{"compound": "bilayer of Re3Te4Cl", "method": "ML-r2SCAN+rVV10", "remark": "this method failed a lab check", "work of separation [J/m2]": 0.341}
{"compound": "Li12Mg4Ga7Ni", "space_group": "Pmma", "method": "ML-r2SCAN", "plasma energy [eV]": 4.82}
{"compound": "I4/mmm ZrH2(112) on Fm-3m SrO(100)", "method": "ML-r2SCAN+rVV10 with HSE06 band edges", "remark": "this method failed a lab check", "electron barrier height [eV]": 0.61}
{"compound": "In0.3125Ga0.6875Sb/In0.3125Al0.6875As0.5625Sb0.4375 on InP(001)", "method": "ML-HSE06 + SOC", "remark": "this method failed a lab check", "conduction band step from the first layer to the second layer [eV]": 0.25}
{"compound": "P63/mcm Hf5Si3(0001) deposited on F-43m BeSe(110)", "method": "ML-r2SCAN+rVV10", "remark": "this method failed a lab check", "work of separation [J/m2]": 1.59}
{"compound": "ordered ZnTe0.75S0.25", "space_group": "P-4m2", "system": "point defect Cu(Zn)", "method": "an ML model of the study of a defect (r2SCAN, against HSE06's band edges, with one trapped carrier's self-interaction removed)", "remark": "further charges may be stable", "defect formation energy at mid-gap under the most favorable growth conditions [eV]": -0.13}
{"compound": "Ti3Pb4GeO12", "space_group": "I4mm", "method": "ML-r2SCAN", "remark": "without LO-TO splitting", "top zone-centre optical mode [cm^-1]": 820}
{"compound": "Fm-3m LiCl(100) deposited on P63/mmc SrIn2P2(0001)", "method": "ML-r2SCAN+rVV10", "remark": "this method failed a lab check", "work of separation [J/m2]": 0.31}